Estimated by a model fitted to DFT

At the ML-r²SCAN+rVV10 level, cubic MgCu2(100) on an orthorhombic Rb2Se3(010) substrate (remark: this method failed a lab check: work of separation) shows a work of separation W_sep of 1.06 J/m2. According to ML-r²SCAN+rVV10, P-6m2 LiPd(0001) on R-3m B(11-20) (remark: this method failed a lab check: work of separation) has a work of separation W_sep of 2.81 J/m2. At the ML-r²SCAN+rVV10 level, tetragonal Hf3Ge2(100) on a cubic ZnS(110) substrate (remark: this method failed a lab check: work of separation) shows a work of separation W_sep of 1.93 J/m2. At the ML-r²SCAN+rVV10 level, Pm-3n V3Ge(100) on Cmce P(010) (remark: this method failed a lab check: work of separation) shows a work of separation W_sep of 2.75 J/m2. At the ML-r²SCAN+rVV10 level, hexagonal TlInS2(10-12) on an orthorhombic AgCuS(010) substrate shows a work of separation W_sep of 0.76 J/m2. According to ML-r²SCAN+rVV10, rhombohedral Zr3O(11-23) on a tetragonal Zr3GeO8(101) substrate (remark: this method failed a lab check: work of separation) has a work of separation W_sep of 3.09 J/m2. According to ML-r²SCAN+rVV10, orthorhombic HfSi(210) on a rhombohedral PtCoO2(0001) substrate has a work of separation W_sep of 5.83 J/m2. At the ML-r²SCAN+rVV10 level, tetragonal TiH2(101) on a hexagonal YCuO2(11-20) substrate (remark: this method failed a lab check: work of separation) shows a work of separation W_sep of 1.26 J/m2. At the ML-r²SCAN+rVV10 level, cubic TiRu(100) on a cubic YRh2(100) substrate shows a work of separation W_sep of 4.27 J/m2. According to ML-r²SCAN+rVV10, tetragonal In(110) on a rhombohedral ZnSnF6(01-12) substrate (remark: this method failed a lab check: work of separation) has a work of separation W_sep of 0.44 J/m2. According to ML-r²SCAN+rVV10, rhombohedral MgTiO3(01-12) on an orthorhombic NaMgF3(010) substrate has a work of separation W_sep of 1.6 J/m2. At the ML-r²SCAN+rVV10 level, cubic NiAl(110) on a cubic TiTc(110) substrate shows a work of separation W_sep of 4.01 J/m2.